# Properties predicted by machine learning for materials that may not exist

Calculations on amorphous silicon magnesium oxynitride (Mg/(Si+Mg) = 0.12, N/(N+O) = 0.19) with an ML model of a learned potential yield a volumetric mass density of 2.47 g/cm³.
Calculations on amorphous Ga0.84Y0.16Ox with an ML model of a learned potential yield a volumetric mass density of 4.42 g/cm³.